Surrogate-model predictions

Im-3m W(110) on Pm-3m CoAl(110) was studied in estimated r2SCAN+rVV10, where its work of separation equals 5.17 J/m².
Within estimated r2SCAN+rVV10, I4/mcm CoSn2(100) on Pna21 ZnGeN2(100) (remark: this method failed a lab check: work of separation) is found to have a work of separation of 1.7 J/m².
Within estimated r2SCAN+rVV10, V(110) on Pt-ended PtCoO2(0001) (delafossite structure) (remark: this method has passed no lab check, and failed one on pairs that react) is found to have a work of separation of 7.72 J/m².
P63/mmc Ta4AlC3(0001) on R-3m B13C2(01-15) was studied in estimated r2SCAN+rVV10, where its work of separation equals 4.47 J/m².